ML estimates for real and hypothetical materials (not first-principles results):

According to ML-r2SCAN with HSE06 band edges, Al substituting for Ge (AlGe) in monoclinic SrGa₂Ge₂O₈ (space group P2₁/c) (remark: further charges may be stable) has a (0/1−) level relative to the valence band maximum of 1.98 eV.

According to ML-r²SCAN, monoclinic TiPoO₄ (space group Pc) has a shear modulus of 55 GPa.

According to ML-r²SCAN, the La₃Ru/hafnium oxide interface (remark: a learned potential made the glass; this method failed a lab check) has an effective metal work function of 3.29 eV.

At the ML-r²SCAN level, orthorhombic RbKAgBi (space group Amm2) shows a lattice contribution to the thermal conductivity at 300 K (directional average, single isotope per element, r2SCAN + BTE) of 0.63 W/(m·K).

At the ML-r²SCAN level, a (11-20) slab of rhombohedral AgPbZrVO₆ (space group R3m) shows an ionization potential (IP) of 5.89 eV.

At the ML-r²SCAN level, a dilute Ga solute in Mn (space group P63/mmc) shows a heat of solution with respect to the pure elemental solute of -0.63 eV.

According to ML-r2SCAN+rVV10, a dilute Fe impurity in orthorhombic P (phosphorus) (space group Cmce) has a heat of solution with respect to the pure elemental solute of 0.92 eV.

According to an ML model of a learned potential, melt-quenched amorphous As₁₂Ge₂₀Se₆₈ has a density of 3.98 g/cc.

According to ML-r²SCAN, PdW on amorphous HfO2 (remark: a learned potential made the glass; this method failed a lab check) has an effective metal work function of 4.29 eV.

According to ML-r2SCAN+rVV10, hexagonal P₂H₅C₈N₂F₉ (space group P-6) has an electron band mass of 4.6 mₑ.

At the ML-r2SCAN on a learned potential's paths level, migration of the O vacancy in rhombohedral Ba₂Zr₇O₁₆ (space group R-3) (ion charge: -2, path: the easiest) shows a diffusion barrier of 0.91 eV.

According to ML-r2SCAN+rVV10 with HSE06 band edges, R3m InSe(0001) on I-4 BAsO4(100) has a valence band offset Ev(InSe) − Ev(BAsO₄) of 5.64 eV.